Estimates for ideal, clean interfaces

We ran ML-estimated r2SCAN+rVV10 on Cmcm Nb2B3(010) on P4/mmm NbRu(111) and found that its work of separation W_sep is 4.53 J/m².
We ran ML-estimated r2SCAN+rVV10 on Fd-3m LaRh2(100) on P63/mmc TiSe(10-10) and found that its work of separation W_sep is 2.11 J/m².
When the tetragonal Pt₃Ge(101)/hexagonal hafnium(10-11) interface is calculated with ML-estimated r2SCAN+rVV10, the work of separation W_sep is 5.03 J/m².
We ran ML-estimated r2SCAN+rVV10 on the B2 HoRh(110)/monoclinic Sb₂AsS₂(20-1) interface (remark: this method failed a lab check: work of separation) and found that its work of separation W_sep is 1.95 J/m².
When Pm-3m YPd3(100) on R-3m NaErS2(0001) is calculated with ML-estimated r2SCAN+rVV10 (remark: this method failed a lab check: work of separation), the work of separation W_sep is 1.01 J/m².
When a zinc(0001)/Al-ended 211 MAX-structured vanadium aluminum carbide (0001) stack is calculated with ML-estimated r2SCAN+rVV10 (remark: this method has passed no lab check, and failed one on pairs that react), the work of separation W_sep is 1.7 J/m².
We ran ML-estimated r2SCAN+rVV10 on the trigonal IrGe₄(0001)/orthorhombic distrontium germanide (100) interface (remark: this method failed a lab check: work of separation) and found that its work of separation W_sep is 1.77 J/m².
We ran ML-estimated r2SCAN+rVV10 on the B₂₇-TiB(001)/orthorhombic Ba₃P₄(010) interface (remark: this method failed a lab check: work of separation) and found that its work of separation W_sep is 2.03 J/m².